Machine-learning estimates, not calculations

Calculations on Cd on Zn's site next to Y on Zn's site in InGaZnO4 (P2/m) (an ordered alloy) with surrogate HSE06 yield a pair binding energy (Cd_Zn(0) + Y_Zn(+1) → Cd_Zn–Y_Zn(+1)) of 0.07 eV. With ML-predicted HSE06, we obtain for an interstitial vanadium atom adjacent to an interstitial fluorine atom in diamond cubic Si (Fd-3m, cubic) a pairing energy (F_{i}⁻ + vanadium_{i}⁺ → (F_{i}-vanadium_{i})⁰, energy cost of separating the pair) of 1.31 eV. With estimated HSE06, we obtain for a single Mg atom replacing W directly beside one Li atom in place of a host W atom in bulk 2H-WS2 a binding energy (positive if they attract) (Li_W(-1) + Mg_W(-1) → Li_W–Mg_W(-2)) of 1 eV. With ML-predicted HSE06, we obtain for the nearest-neighbour pair of the Mn-on-Hf substitution and Ti on the Hf sublattice in monoclinic HfO2 a binding energy for all-neutral constituents of 0.12 eV. Calculations on In occupying one Ge site directly beside Ta on the Ge sublattice in α-quartz GeO2 (P3121) with estimated HSE06 yield a binding energy (attraction positive) for In_Ge(+1) + Ta_Ge(+1) → In_Ge–Ta_Ge(+2) of -0.15 eV. With ML-HSE06, we obtain for Ga on C's site next to interstitial Na in 4H-SiC (P63mc) a charge-conserving binding energy for Ga_C(+1) + Na_i(+1) → Ga_C–Na_i(+2) of 0.09 eV. Calculations on Ga on Si's site next to Sb on Si's site in α-quartz SiO2 with ML-predicted HSE06 yield a complex binding energy for total charge +1 of 0.36 eV. Calculations on the Ge_Si-Zr_Si pair in β-Si3N4 with ML-HSE06 yield a binding energy for Ge_Si(-2) + Zr_Si(0) → Ge_Si–Zr_Si(-2) of 0.65 eV.